Estimates, from a fitted model

Columns: ML-estimated volume per atom [Å³ per atom]; ML-estimated Debye temperature θ_D [K]; ML-estimated melting temperature [kelvin]; ML-estimated bulk modulus B [GPa]
HoGeSn: 23.0, 263, 1438, 73
samarium osmium vanadium carbide SmOsVC: 15.30, 318, 1983, 173
erbium silver sulfide ErAgS2: 22.2, 223, 1483, 65
Sc2Be2SiMo2O13: 12.33, 497, 1569, 105
sodium yttrium molybdenum oxide NaYMo2O8 (P-1, #2): 13.31, 366, 1364, 81
CeZnMg intermetallic: 25.1, 223, 973, 43.3
BaNdGe2S6 (Pmc2_1, #26): 24.1, 263, 1298, 44.7
CeTeClO4: 16.68, 310, 1317, 61